Surrogate-model predictions

At the ML-HSE06 level, a nearest-neighbor pair of a hydrogen atom at an interstitial site and a Sb_Si substitution in 4H-SiC shows a binding energy of the neutral pair of 2.6 eV. At the ML-HSE06 level, the nearest-neighbour configuration of substitutional Zn on the O site and Be at a site normally held by Zn in wurtzite ZnO shows a binding energy of the pair in charge state +4 of 1.44 eV. According to ML-estimated HSE06, the Nb_Al-C_i complex in theta-Al2O3 (remark: shallow levels aren't counted) has a thermodynamic charge transition level (+4/+3) from the valence band of 0.8 eV. According to surrogate HSE06, Ge replacing an Al atom beside C at an Al site in wurtzite AlN (P63mc) has a binding energy for E_F pinned at the conduction band's bottom of 1.2 eV.